Values estimated by a neural network for materials that may not exist (not calculations).

[ML-r2SCAN] a-Ga0.7Sr0.17Al0.07La0.06O1.42 (remark: a learned potential made the glass): formation energy per atom (ΔEf) = -2.56 eV atom⁻¹
[ML-r2SCAN+rVV10] Li(110) [Im-3m] on an AlInN2(110) [Pmc21] [wurtzite (10-10)] substrate (remark: this method failed a lab check): work of separation W_sep = 2.25 J/m²
[ML-r2SCAN] Nb2YB6 (P6/mmm), (11-21)-oriented surface: workfunction = 3.87 eV
[ML-r2SCAN with HSE06 band edges] MgB2/InAlAs2(001) Schottky junction (remark: this method failed a lab check): ΦBn = 0.31 eV
[ML-RPBE] Al4GaRu4Ge (Amm2), (001)-oriented surface: E_ads(H) from RPBE = -0.26 eV
[ML-r2SCAN] Ti(Mg) alloy at 550 K: grain boundary segregation free energy = -0.17 eV
[ML-HSE06] Cu3Sc2Zr6BaO19 (P21/m), N replacing O (remark: further charges may be stable): acceptor level (0/−1) above Ev = 1.61 eV
[ML-r2SCAN] Cu2InAlTe2S2 (C2): Tr(κL)/3 of the isotopically pure material at 300 K (BTE, r2SCAN functional) = 5.1 W/(m K)
[ML-r2SCAN+rVV10 with HSE06 band edges] PtO2(110) [Pnnm] covered by V3Sn(110) [Pm-3n] (remark: this method failed a lab check): ΦBn = 0.89 eV
[ML-r2SCAN with HSE06's shift] amorphous Al53Si35Sr12 oxide (remark: a learned potential made the glass; this method failed a lab check): predicted Tauc gap energy ET = 6.12 eV
[ML-r2SCAN+rVV10] ML MoSSe (Se side down)/Fe(100): work of separation without relaxation = 1.15 J/m²
[ML-r2SCAN with HSE06 band edges] NpScO3 (Pnma), Np-on-O antisite (remark: further charges may be stable): donor level (+1/0) above Ev = 1.69 eV
[ML-r2SCAN] Au6In2Al2Ti3 (P21/m): resistivity ρ at 300 K = 60 μΩ·cm
[an ML model of a learned potential] amorphous (TeO2)0.534(La2O3)0.242(TiO2)0.224: mass per unit volume = 5.19 g/cm³
[ML-r2SCAN+D3] a-Ge0.24Se0.48S0.28 (remark: a learned potential made the glass): formation energy per atom (ΔEf) = -0.14 eV atom⁻¹
[ML-r2SCAN+rVV10] Mg2TeS (Pna21), (110)-oriented surface: surface energy γ = 0.54 J/m²
[ML-r2SCAN+rVV10 with HSE06 band edges] ML Bi2Se3/Zn(10-10) (remark: this method failed a lab check): ΦBn = -0.78 eV
[ML-r2SCAN] Ti3W electrode on a-ZrO2 (remark: a learned potential made the glass; this method failed a lab check): Φm,eff = 3.76 eV
[ML-HSE06 with spin–orbit coupling] Ga0.5In0.5P/GaSb0.25As0.75 interface on GaAs(001) (remark: this method failed a lab check): VBM of In0.5Ga0.5P relative to GaAs0.75Sb0.25 = -0.85 eV
[ML-r2SCAN with HSE06 band edges] VH2/N-terminated diamond(111) Schottky junction (remark: this method failed a lab check): ΦBn = 1.01 eV
[ML-r2SCAN] Ga3Pd2Ag3 (Cmcm): plasma energy = 5.51 eV
[an ML model of the study of a defect (r2SCAN+rVV10, against HSE06's band edges)] RuO4 (P-43n), Fe interstitial (remark: further charges may be stable): ΔHf of the defect at EF = E_VBM + Eg/2 in its most favorable growth limit = 2.06 eV
[ML-r2SCAN+rVV10] NiI2O8 (2L) (remark: this method failed a lab check): ideal work of separation = 0.502 J/m²
[ML-r2SCAN+rVV10 with HSE06 band edges] Ca4As2O(101) [I4/mmm] covered by FeGa3(001) [P42/mnm]: VBM of FeGa3 relative to Ca4As2O = 0.48 eV
[ML-r2SCAN] a-Hf0.57Te0.25Bi0.12Ba0.06O1.88 (remark: a learned potential made the glass): static dielectric constant ε0 = 17.8
[an ML model of the study of a defect (r2SCAN+rVV10, against HSE06's band edges)] HgMgSeS (R3m), O replacing Se (remark: further charges may be stable): ΔHf of the defect at EF = E_VBM + Eg/2 in its most favorable growth limit = 1.89 eV
[ML-HSE06 with spin–orbit coupling] AlAs0.875Sb0.125/GaAs0.8125P0.1875 on GaAs(001) (remark: this method failed a lab check): CBM of GaAs0.8125P0.1875 relative to AlAs0.875Sb0.125 = 0.07 eV
[ML-r2SCAN+U] V2ZrMnO6 (P1), 300 K: lattice thermal conductivity without isotope scattering = 7.4 W/(m K)
[ML-r2SCAN] GdAt3 (R-3): Tr(κL)/3 of the isotopically pure material at 300 K (BTE, r2SCAN functional) = 0.58 W/(m K)
[ML-r2SCAN] Hf2Ni3Cu2 (C2/m): predicted band-gap energy = 0.00 eV
[ML-r2SCAN+rVV10 with HSE06 band edges] ZnAs2(100) [P21/c] covered by MoSi2(101) [I4/mmm] (remark: this method failed a lab check): ΦBn = 0.46 eV
[ML-r2SCAN] a-Hf0.79Ca0.21O1.79 (remark: a learned potential made the glass): static dielectric constant ε0 = 17.7